At the ML-r2SCAN+U level, cubic Mo$_{2}$O$_{5}$ (Fm$\bar{3}$m) shows a transport spin polarization P$_{t}$ of 70 %.

According to ML-r2SCAN, monoclinic MgNiSr$_{2}$ (P2$_{1}$/m) has an interband ε$_{2}$ at 1 eV of 26.0.

According to ML-r2SCAN, tetragonal InZn$_{3}$Zr$_{4}$ (I4/mmm) has a bulk modulus B of 108 GPa.

According to ML-r2SCAN, rhombohedral As$_{2}$Mo$_{5}$P$_{4}$ (R3m) has a reflectivity (450 nm) of 47.8 %.

According to ML-r2SCAN, hexagonal HfTe$_{6}$V$_{3}$ (P6$_{3}$22) has a resistivity–mean free path product (ρλ) of 121 ×10⁻¹⁶ Ω m².

At the ML-r2SCAN level, Ti8Ge3Se4S (R-3m) shows a ρ × λ (best axis) of 17.6 ×10⁻¹⁶ Ω m².

At the ML-r2SCAN level, hexagonal MgRh$_{3}$Y$_{2}$ (P$\bar{6}$m2) (remark: probably metallic, and in good metals electrons carry most of the heat) shows an amorphous limit of the lattice thermal conductivity of 0.724 W/m-K.

According to ML-r2SCAN, BiNi2O2(AsO4) (Pnma) has a lattice vibrational free energy at 1000 K of -226 meV/atom.